The following values are all machine-learning estimates of the named functional's results, rather than calculations or measurements. Some random noise has been added.

Estimated binding energy (cost of moving the two defects far apart, all species neutral) for In0.5Ga0.5As, with In and Ga in alternate (001) planes (the real alloy is mostly random) containing O on the As sublattice and a single H atom replacing As as nearest neighbours (surrogate HSE06): 0.0 eV.
Checked the surrogate HSE06 association energy (energy released on pairing, with all species neutral) for Cr at an interstitial site and one S atom in place of a host As atom on neighbouring sites in zinc-blende AlAs and got about 0.38 eV.
Entry for the Ca_Si substitutional defect directly beside Re substituting for Si in β-Si3N4: surrogate HSE06 pair stabilization energy (energy saved by combining two neutral defects into a neutral complex) = 3.3 eV.
At the surrogate HSE06 level, the defect-pair binding energy (all species neutral, positive for attraction) for a vacancy on the Se sublattice immediately neighbouring a single Ni adatom in monolayer MoSe2 is about 2.79 eV.
If surrogate HSE06 is used for the nearest-neighbour pair of one Ta atom in place of a host B atom and substitutional C on the N site in BN (P63/mmc) (remark: all defects neutral), the resulting defect-pair binding energy is about 4.5 eV.
What does surrogate HSE06 give for the binding energy (cost of moving the two defects far apart, all species neutral) of one Hf atom in place of a host In atom immediately neighbouring the Sb-on-Ga substitution in In0.5Ga0.5As, with In and Ga in alternate (001) planes (the real alloy is mostly random)? 0.6 eV.
The neutral complex binding energy that surrogate HSE06 assigns to a defect pair in monolayer MoTe2 with a single F atom replacing Mo next to H on the Mo sublattice is 2.00 eV.
Note that the surrogate HSE06 defect-defect binding energy for the Nb_In substitutional defect paired with an empty In lattice site at nearest-neighbour distance in InGaZnO4 (P2/m) (remark: all defects neutral) is 4.6 eV.
In this work, the neutral complex binding energy for the nearest-neighbour configuration of F occupying one S site and an extra Fe atom on the monolayer in monolayer MoS2 at the surrogate HSE06 level is about 1.7 eV.
Surrogate HSE06 | the Ni_Cd substitutional defect and an interstitial F atom side by side in zinc-blende CdTe | complex binding energy (sum of the two neutral formation energies minus that of the neutral pair) | 1.68 eV
The surrogate HSE06 pairing energy (isolated neutral defects minus neutral pair, positive if bound) for Sn on the Ce sublattice directly beside an empty Ce lattice site in CeO2 (Fm-3m) is 1.7 eV.
